Estimates for ideal, clean interfaces

Formula & Theory & Work of separation (WoS) [J m⁻²] \\
\hline
Fm-3m ScB12(100) on Pm-3m NdHg(100) & ML-predicted r²SCAN+rVV10 & 3.7 \\